# Output of a DFT surrogate (not calculations)

[ML-r2SCAN+U] AgNi(NO3)2 (space group C2/c), (110) surface, from the bulk band edges: ionization energy = 6.78 eV
[ML-DFT (r2SCAN)] Sr4Sn3O10 (space group I4/mmm), (105) surface, from the bulk band edges: ionization energy = 5.21 eV
[ML-DFT (r2SCAN)] AuInTe2 (space group Pna21), (010) surface, from the bulk band edges: ionization energy = 4.98 eV
[ML-hybrid DFT (HSE06)] triclinic CaRuBr6 (01-1) surface (space group P-1), from the bulk band edges: ionization energy = 7.22 eV
[ML-hybrid DFT (HSE06)] tetragonal Zr2SiO6 (112) surface (space group I41/a), from the bulk band edges: ionization energy = 8.59 eV
[ML-r2SCAN+rVV10] triclinic GaCl6F2 (012) surface (space group P-1), from the bulk band edges: ionization energy = 7.31 eV
[ML-hybrid DFT (HSE06)] monoclinic ZnGa4S7 (001) surface (space group C2), from the bulk band edges: ionization energy = 6.84 eV
[ML-hybrid DFT (HSE06)] BaBi2Te4 (space group Cmcm), (010) surface, from the bulk band edges: ionization energy = 5.31 eV
[ML-hybrid DFT (HSE06)] tetragonal NaBa2Cr2F11 (103) surface (space group I4/mmm), from the bulk band edges: ionization energy = 7.90 eV
[ML-hybrid DFT (HSE06)] monoclinic SrAg2GeSe2S2 (110) surface (space group C2), from the bulk band edges: ionization energy = 4.17 eV
[ML-hybrid DFT (HSE06)] K2LiGaP2 (space group Ibam), (011) surface, from the bulk band edges: ionization energy = 4.07 eV
[ML-DFT (r2SCAN)] monoclinic Ca2MgMoO6 (311) surface (space group C2/m), from the bulk band edges: ionization energy = 7.03 eV
[ML-r2SCAN+rVV10] orthorhombic Rb3Fe2S4 (100) surface (space group Pnma), from the bulk band edges: ionization energy = 3.50 eV
[ML-hybrid DFT (HSE06)] triclinic Ni7GeO12 (001) surface (space group P1), from the bulk band edges: ionization energy = 6.51 eV
[ML-hybrid DFT (HSE06)] tetragonal ZnBeS2 (101) surface (space group I-42d), from the bulk band edges: ionization energy = 7.14 eV
[ML-hybrid DFT (HSE06)] GdLuO3 (space group Pnma), (010) surface, from the bulk band edges: ionization energy = 4.91 eV
[ML-hybrid DFT (HSE06)] CeSc2O4Cl (space group P-1), (001) surface, from the bulk band edges: ionization energy = 5.49 eV
[ML-r2SCAN+U] Pd2Nb2O7 (space group P-1), (010) surface, from the bulk band edges: ionization energy = 6.12 eV
[ML-r2SCAN+U] triclinic Na2Mn(SeO4)2·2H2O (001) surface (space group P-1), from the bulk band edges: ionization energy = 6.34 eV
[ML-hybrid DFT (HSE06)] triclinic C3Se2SF4 (100) surface (space group P-1), from the bulk band edges: ionization energy = 6.41 eV
[ML-DFT (r2SCAN)] triclinic Gd2Pu2O7 (1-10) surface (space group P-1), from the bulk band edges: ionization energy = 5.03 eV
[ML-DFT (r2SCAN)] monoclinic NaNbO2I2 (10-1) surface (space group P21/c), from the bulk band edges: ionization energy = 6.12 eV
[ML-r2SCAN+rVV10] monoclinic Ni2Bi2O2Se3 (20-1) surface (space group C2/m), from the bulk band edges: ionization energy = 4.88 eV
[ML-r2SCAN+rVV10] rhombohedral Li6AcSb3 (01-15) surface (space group R-3m), from the bulk band edges: ionization energy = 3.63 eV